Machine-learning estimates, not calculations

crystal	symmetry	system	theory	result
CuAu-I ordered InGaAs2	P-4m2	Si on Ga's site next to interstitial Be, an ordered alloy	surrogate HSE06	complex binding energy ((Si_{Ga}-Be_{i})[3+] formed from Si_{Ga}[1+] + Be_{i}[2+], energy released on pairing) -0.74 eV
InGaZnO4	P2/m	Na on Zn's site next to interstitial N, an ordered alloy	estimated HSE06	complex binding energy ((Na_{Zn}-N_{i})[0] formed from Na_{Zn}[1−] + N_{i}[1+], energy released on pairing) 0.83 eV
2H-MoS2	P63/mmc	Ge on Mo's site next to a vacancy of Mo	ML-predicted HSE06	complex binding energy ((Ge_{Mo}-Vac_{Mo})[2−] formed from Ge_{Mo}[1−] + Vac_{Mo}[1−], energy released on pairing) 0.6 eV
baddeleyite-type HfO2	-	interstitial sodium complexed with interstitial manganese	estimated HSE06	complex binding energy (n-type limit, EF = Ec, energy released on pairing) 0.36 eV
GaN	-	germanium substitutional on gallium complexed with a calcium substitutional on gallium	estimated HSE06	complex binding energy ((Ca_{Ga}-Ge_{Ga})[0] formed from Ca_{Ga}[1−] + Ge_{Ga}[1+], energy released on pairing) 0.56 eV
zircon-type HfSiO4	-	scandium substitutional on silicon complexed with a hafnium-on-silicon antisite	ML-predicted HSE06	complex binding energy ((Hf_{Si}-Sc_{Si})[1+] formed from Hf_{Si}[0] + Sc_{Si}[1+], energy released on pairing) 0.47 eV
Si	-	interstitial nickel complexed with a substitutional phosphorus dopant	ML-HSE06	complex binding energy (EF = Ev + Eg/2, energy released on pairing) -0.08 eV
Ge	-	substitutional rhenium dopant complexed with a substitutional gold dopant	ML-predicted HSE06	complex binding energy ((Au_{Ge}-Re_{Ge})[1−] formed from Au_{Ge}[2−] + Re_{Ge}[1+], energy released on pairing) 1.48 eV
tungstenite (WS2)	#194	silicon substitutional on tungsten complexed with a beryllium substitutional on tungsten	ML-predicted HSE06	complex binding energy (EF = Ev + Eg/2, energy released on pairing) 0.11 eV
ZrHfO4	#7	scandium substitutional on zirconium complexed with an iron substitutional on hafnium, ordered mixed crystal	surrogate HSE06	complex binding energy ((Fe_{Hf}-Sc_{Zr})[3−] formed from Fe_{Hf}[2−] + Sc_{Zr}[1−], energy released on pairing) -0.22 eV
zinc-blende BN	-	interstitial hydrogen complexed with a tungsten substitutional on boron	ML-estimated HSE06	complex binding energy (p-type limit, EF = Ev, energy released on pairing) -1.45 eV
monoclinic ZrO2	#14	hafnium substitutional on zirconium complexed with a chlorine substitutional on oxygen	ML-estimated HSE06	complex binding energy ((Cl_{O}-Hf_{Zr})[1−] formed from Cl_{O}[1−] + Hf_{Zr}[0], energy released on pairing) 0.16 eV
β-Ga2O3	-	yttrium substitutional on gallium complexed with an indium substitutional on gallium	ML-estimated HSE06	complex binding energy (neutral pair from neutral constituents, energy released on pairing) -0.02 eV
AlN	-	yttrium substitutional on aluminum complexed with a scandium substitutional on aluminum	ML-HSE06	complex binding energy (n-type limit, EF = Ec, energy released on pairing) 0.06 eV
InP	-	interstitial carbon complexed with a tungsten substitutional on indium	ML-HSE06	complex binding energy (neutral pair from neutral constituents, energy released on pairing) 1.59 eV
β-Si3N4	P63/m	Ga on Si's site next to In on Si's site	estimated HSE06	complex binding energy ((Ga_{Si}-In_{Si})[0] formed from Ga_{Si}[0] + In_{Si}[0], energy released on pairing) 0.35 eV
α-Al2O3	#167	magnesium substitutional on aluminum complexed with a lutetium substitutional on aluminum	surrogate HSE06	complex binding energy ((Lu_{Al}-Mg_{Al})[1−] formed from Lu_{Al}[0] + Mg_{Al}[1−], energy released on pairing) 0.03 eV
4H-SiC	-	interstitial lithium complexed with a boron substitutional on carbon	ML-predicted HSE06	complex binding energy ((B_{C}-Li_{i})[0] formed from B_{C}[1−] + Li_{i}[1+], energy released on pairing) 1.03 eV
rutile SnO2	-	niobium substitutional on tin complexed with a potassium substitutional on tin	surrogate HSE06	complex binding energy ((K_{Sn}-Nb_{Sn})[2−] formed from K_{Sn}[3−] + Nb_{Sn}[1+], energy released on pairing) 1.72 eV
rutile TiO2	#136	tellurium substitutional on oxygen complexed with an oxygen-on-titanium antisite	surrogate HSE06	complex binding energy ((O_{Ti}-Te_{O})[6+] formed from O_{Ti}[2+] + Te_{O}[4+], energy released on pairing) 2 eV
C	#227	interstitial chlorine complexed with a substitutional phosphorus dopant	ML-HSE06	complex binding energy (EF = Ev + Eg/2, energy released on pairing) -0.21 eV
bixbyite In2O3	#206	titanium substitutional on indium complexed with a tantalum substitutional on indium	surrogate HSE06	complex binding energy ((Ta_{In}-Ti_{In})[3+] formed from Ta_{In}[2+] + Ti_{In}[1+], energy released on pairing) -0.51 eV
ceria (CeO2)	-	oxygen interstitial complexed with a niobium substitutional on cerium	ML-HSE06	complex binding energy ((Nb_{Ce}-O_{i})[3+] formed from Nb_{Ce}[1+] + O_{i}[2+], energy released on pairing) 0.25 eV
GaP	-	selenium substitutional on phosphorus complexed with a scandium substitutional on gallium	surrogate HSE06	complex binding energy ((Sc_{Ga}-Se_{P})[1+] formed from Sc_{Ga}[0] + Se_{P}[1+], energy released on pairing) 0.15 eV
c-BAs	-	tin substitutional on boron complexed with a hafnium substitutional on boron	estimated HSE06	complex binding energy ((Hf_{B}-Sn_{B})[2+] formed from Hf_{B}[1+] + Sn_{B}[1+], energy released on pairing) -0.49 eV
MgO	Fm-3m	Sn on Mg's site next to a vacancy of O	estimated HSE06	complex binding energy (EF = Ev + Eg/2, energy released on pairing) 1.12 eV
zinc-blende GaSb	F-43m	Ca on Ga's site next to interstitial F	ML-predicted HSE06	complex binding energy (n-type limit, EF = Ec, energy released on pairing) 0.11 eV
fluorite CaF2	-	scandium substitutional on calcium complexed with a niobium substitutional on calcium	ML-estimated HSE06	complex binding energy (EF = Ev + Eg/2, energy released on pairing) -0.16 eV
low quartz (SiO2)	-	interstitial beryllium complexed with a hafnium substitutional on silicon	ML-predicted HSE06	complex binding energy ((Hf_{Si}-Be_{i})[1−] formed from Hf_{Si}[1−] + Be_{i}[0], energy released on pairing) 0.63 eV
zinc-blende SiGe	-	germanium vacancy defect complexed with a nitrogen substitutional on germanium, ordered mixed crystal	surrogate HSE06	complex binding energy ((N_{Ge}-Vac_{Ge})[2−] formed from N_{Ge}[1−] + Vac_{Ge}[1−], energy released on pairing) 1.04 eV
hexagonal GeO2	-	hafnium substitutional on germanium complexed with a cadmium substitutional on germanium	ML-estimated HSE06	complex binding energy (Fermi level at the host's own trapped hole's level, energy released on pairing) 0.28 eV
wurtzite BeO	#186	scandium substitutional on beryllium complexed with a fluorine substitutional on oxygen	ML-estimated HSE06	complex binding energy ((F_{O}-Sc_{Be})[2+] formed from F_{O}[1+] + Sc_{Be}[1+], energy released on pairing) -0.69 eV